According to ML-HSE, Fe1 O6 Rh1 Sr3 (space group R-3c) has an estimated electronic band gap of 2.90 eV.
At the ML-r2SCAN+rVV10 level, the (111) surface of BaPaBr6 (space group C2/m) shows a γ_surf of 0.24 J m⁻².
At the ML-r2SCAN+rVV10 level, Ag(111) on C-ended Ti3AlC(111) (antiperovskite structure) (remark: this method failed a lab check) shows a work of separation of 2.44 J m⁻².
At the ML-r2SCAN+rVV10 with HSE06 band edges level, monolayer TiS3 on Os(0001) (remark: this method failed a lab check) shows an n-type SBH of 0.05 eV.
At the ML-r2SCAN+rVV10 level, Bi1 Sb1 Sn1 Y2 (space group Pmmn) shows a Drude plasma frequency of 4.07 eV.
At the ML-r²SCAN level, the (111) surface plane of Eu1 Lu2 O4 (space group Pnma) shows a γ_surf of 1.23 J m⁻².
According to ML-HSE06+SOC, the CdS0.125Te0.875/Hg0.125Cd0.875Te heterojunction grown on CdTe(110) (remark: this method failed a lab check) has an E_c(second layer) - E_c(first layer) of 0.05 eV.
At the ML-r2SCAN+U level, Co1 O6 Pt1 Sb1 (space group P4_2nm) shows an average linear thermal expansion coefficient at 300 K of 4.5 10⁻⁶/K.